Calculated results with some random noise added

Task: estimate the approximate HSE result for a pair made of zirconium substituting for aluminum and calcium substituting for aluminum (ZrAl–CaAl) in wurtzite aluminum nitride [P6_3mc].
Answer: transition level above valence band (+2/+1) -0.29 eV

Task: estimate the approximate HSE result for Be on Ga's site next to Cu on Ga's site in zinc-blende GaAs [F-43m].
Answer: binding energy (positive if they attract) (Be_Ga(-1) + Cu_Ga(0) → Be_Ga–Cu_Ga(-1)) -0.26 eV